The numbers that follow are not calculations or measurements: all are machine-learned estimates of what the specified method would give. Some random noise has been added.

According to ML-estimated r2SCAN+rVV10, the interfacial work of separation (both surfaces relaxed, impurity retained by the one that binds it more strongly) for an interface holding 1.4e15 F atoms per square centimetre between Ag(111) and NiSi2(111) (fluorite structure) (remark: this method has passed no lab check, and failed one on pairs that react) equals about 0.71 J/m2.
ML-estimated HSE06 | the first-neighbour pair formed by substitutional Ta on the Ge site and interstitial Ta in SiGe, ordered as zinc blende (the real alloy is random) | pair binding energy (energy of the isolated neutral defects minus that of the neutral pair) | 1.54 eV
The value we adopt for the ML-estimated HSE06 neutral complex binding energy of one Co atom in place of a host Zn atom paired with the Pt_Zn substitutional defect at nearest-neighbour distance in zinc-blende ZnSe is 1.15 eV.
The relaxed interfacial work of separation obtained with ML-estimated r2SCAN+rVV10 for a film of Au(001) on LiTaO3(10-10) (lithium niobate structure) with B at 1/2 monolayer coverage at the interface (remark: this method failed a lab check: a work of adhesion's change between two substrates) is 1.02 J/m2.
Density functional theory with ML-estimated r2SCAN puts the impurity-modified work of separation for Cu(111) deposited over 9.7 S atoms per square nanometre on Ni2Si(210) (Co2Si structure) (remark: not checked against measurements) at 1.43 J/m².
Method: ML-estimated r2SCAN; property: segregation energy (dopant energy at the best interface site minus that inside the semiconductor); structure: a single Te atom replacing Si at the plane of contact between Cr (bcc) and Si(111) (remark: an idealized interface); value: about -1.8 eV.
This section concerns vanadium occupying one Ge site paired with one Nb atom in an interstitial position at nearest-neighbour distance in Ge, whose neutral complex binding energy in ML-estimated HSE06 is about 2.19 eV.
For an interface between ScNi5 and SiGe(110) containing the Bi_Si substitutional defect (remark: an idealized interface), the ML-estimated r2SCAN bulk-to-interface segregation energy is -1.3 eV.
Evaluating the segregation energy (minimum dopant energy over interface sites minus its energy within the semiconductor) for the Bi_Ge substitutional defect at the Yb3Si5/Ge(001) interface (remark: an idealized interface) with ML-estimated r2SCAN gives -1.4 eV.
Within the ML-estimated r2SCAN approximation, the interface segregation energy (referenced to the dopant inside the semiconductor, negative if the best interface site attracts it) for an extra Zn atom between lattice sites located at the Ge(110)/Ni2Ge boundary (remark: an idealized interface) takes the value about -2.76 eV.
For a dopant-vacancy complex of composition BiBeV in silicon (remark: all defects neutral), we find the ML-estimated HSE06 total binding energy to be about 4.10 eV.
For a system consisting of the Ag(111)-on-B-ended TiB2(0001) (aluminium diboride structure) interface carrying 3.6 atoms of N per square nanometre (remark: this method has passed no lab check, and failed one on pairs that react), the ML-estimated r2SCAN+rVV10 separation energy per unit area (after relaxation, impurity kept on the side that minimizes the energy) is about 1.5 J/m2.
Using ML-estimated HSE06, we find that the defect binding energy (pair and separate parts all uncharged, positive means bound) for Li occupying one Al site as a nearest neighbour of Cd occupying one Al site in rhombohedral LaAlO3 is about -0.25 eV.
